CaZr8O16 [P1] by ML-r2SCAN+U => estimated change in the smallest direct energy gap per unit volumetric strain 1.48 eV